Estimates, from a fitted model

# ML-estimated band gap [eV]; ML-estimated melting temperature [kelvins]; ML-estimated bulk modulus K [GPa]; ML-estimated highest phonon frequency ω_max [cm⁻¹]; ML-estimated high-frequency dielectric constant
AgCdSbS₃ = 1.9, 900, 36, 327, 7.8
Pd₃SnRb₂Se₆ (No. 69) = 1.2, 950, 22, 256, 7.0
Gd2O6S = 6.6, 1900, 120, 1113, 3.5
ZnScFeO₄ (No. 166) = 2.3, 1900, 170, 671, 4.4
TmI₂.₈₂O₀.₁₈ = 3.4, 1000, 16, 265, 4.4
Tl₃FSe₄ = 1.3, 660, 26, 294, 9
B₁.₉₈Cu₀.₀₂O₃ (No. 206) = 4.1, 860, 44, 1655, 2.4
Zn0.04Cd0.96Se4Sc2 = 1.6, 1600, 70, 277, 6.8
V₄CaSe₁₁ = 0.32, 1200, 43, 337, 12
PrSr0.1Cu0.9O2 = 2.8, 1800, 110, 632, 4.6
SnKI₂F = 2.4, 640, 16, 270, 4.5
CaLi₂SiS₄ = 4.3, 1400, 48, 552, 4.6
YKCs₂I₆ = 3.8, 970, 11, 167, 3.2
AlCaCsF₆ = 10.7, 1200, 45, 640, 2.0
Na₂MgGe₂O₆ = 5.0, 1300, 71, 872, 2.6
KGeCl₃ (No. 11) = 3.9, 480, 13, 318, 3.1
Rb2Sn(AuS2)2 = 2.8, 950, 17, 369, 4.9
Mg₀.₄₅Cd₂.₅₅Se₂O = 1.8, 1400, 64, 444, 5.6
Ga₀.₀₃In₀.₉₇As₀.₇₆Sb₀.₂₄ = 0.26, 1000, 57, 224, 13
CsZr₁.₀₈W₀.₉₂O₆ = 3.6, 1800, 90, 982, 3.8
Ho₀.₂Bi₀.₈SeI = 1.1, 960, 23, 201, 10
Hg₀.₂Cd₀.₈Cr₂S₄ = 1.5, 1600, 100, 395, 7.4
LiNd2HO3 = 3.7, 1700, 100, 968, 4.8
Bi₂MnO₄ = 2.2, 1200, 53, 604, 5.1
Cs₂PdSe₇.₅₃S₀.₄₇ = 1.5, 740, 15, 385, 6.3
RbTePbO₃F = 3.5, 920, 27, 709, 3.7
Cs2Si2.79Sn0.21Sb2S10 = 2.5, 920, 19, 592, 5.2
Cs₂NbCu₀.₉Ag₀.₁Se₄ = 2.1, 1100, 18, 311, 4.7
Si₀.₃Ti₀.₇O₂ = 3.4, 1900, 160, 1022, 4.7
AgInCe₆Ba₄S₁₅ = 2.0, 1800, 60, 326, 5.9
Zn₀.₃Cu₀.₇O = 1.4, 1400, 90, 584, 6.3
Sc₂GdLiSe₅ = 1.5, 1600, 54, 311, 7.7